# Values estimated by a neural network for possibly hypothetical materials (not simulated directly)

[ML-r²SCAN+U] Ba2MnO4 (space group Pnma): average electron effective mass = 6.7 m0
[ML-r²SCAN+rVV10] Ba4O2(SO4)(OH)2 (space group P-1): average electron effective mass = 0.69 m0
[ML-r2SCAN] Fr4Ca3H10 (space group I4/mmm): average electron effective mass = 0.61 m0
[ML-HSE06 with spin-orbit coupling where it matters, over all directions] In2Ga3O6N (space group R3m), carriers: electrons: average electron effective mass = 0.221 m0
[ML-HSE06 with spin-orbit coupling where it matters, over all directions] Bi2SnO4 (space group P1): average electron effective mass = 0.64 m0
[ML-r²SCAN+rVV10] Tl9Ag4Ir3I24 (space group P21/c): average electron effective mass = 1.28 m0
[ML-r2SCAN] MgNiSc6O12 (space group P1): average electron effective mass = 9.1 m0
[ML-r²SCAN+rVV10] C7H8Cl3S4OOs (space group P-1): average electron effective mass = 9.6 m0
[ML-r²SCAN+rVV10] La6OsCl10 (space group P-1): average electron effective mass = 6.5 m0
[ML-r2SCAN] Rb2Ag2PuO4 (space group C2/m): average electron effective mass = 9.1 m0
[ML-r2SCAN] ZnInGeN3 (space group P21): average electron effective mass = 0.148 m0
[ML-r2SCAN] C12H16N6Zn (space group Fddd): average electron effective mass = 5.2 m0